Approximate values: calculated results with some random noise added.

Checked the approximate HSE06 binding energy (positive if they attract) (Fermi level at the conduction band's bottom) for Zr on Hf's site next to interstitial F in monoclinic HfO2 (P21/c) (remark: Zr_Hf–F_i can rearrange into a lower defect; F_i can rearrange into a lower defect) and got about -0.09 eV.
Approximate r2SCAN unrelaxed work of separation for the a-ZrO2/largely disordered Be3Sc interface, interfacial oxygen 7 nm⁻² (remark: a learned potential made the glass): 3.39 J/m².
Entry for Nb on Zr's site next to interstitial F in monoclinic ZrO2 (P21/c) (remark: Nb_Zr–F_i can rearrange into a lower defect; the host may rearrange around F_i(0); F_i can rearrange into a lower defect): approximate HSE06 binding energy (positive if they attract) (between neutral defects) = about 2.52 eV.
Note on C in place of N at the interface of AlN on GaN(0001) (2.85×10¹⁴ per cm²): energy relative to the main interface site (in place of N, in the fourth atomic layer of GaN) with approximate r2SCAN is 0.04 eV.
The transition level above valence band (0/-1) obtained with approximate r2SCAN for the complex formed by a Mg-on-Ga substitution and a Ca-on-Ga substitution (Mg_Ga–Ca_Ga) in β-gallium(III) oxide (C2/m) is -0.04 eV.
The approximate HSE06 result for the migration barrier (in all three dimensions) of migration of the Ga interstitial in zinc-blende ZnS (charge state +1) is about 0.69 eV.
Using approximate r2SCAN, we find that the transition level above valence band (-1/-2) for the complex formed by a N-on-O substitution and an Al-on-Ge substitution (N_O–Al_Ge) in α-quartz germania (P3_121) is 2.98 eV.
The short answer is that the approximate HSE06 binding energy (positive if they attract) (between neutral defects) for Ca on Al's site next to Sc on Al's site in wurtzite AlN (P63mc) is about 0.47 eV.
This section concerns F-43m GaN(110) on Fd-3m Ag2MoO4(110), whose work of separation in approximate r2SCAN+rVV10 is about 1.26 J/m².
With approximate HSE06 with spin–orbit coupling, the hole barrier from the first layer into the second for the interface of InxGa1−xP (x = 0.8125) with Al0.4375Ga0.5625As0.4375P0.5625 on a (001) GaAs substrate is about 0.00 eV.
Note on the complex formed by a Ca-on-Hf substitution and a C-on-O substitution (Ca_Hf–C_O) in monoclinic hafnia: transition level above valence band (-3/-4) with approximate r2SCAN is 3.1 eV.
